{"compound": "Zr2Se2S", "space_group": "Immm", "method": "ML-DFT-r2SCAN", "plasma frequency [eV]": 4.55}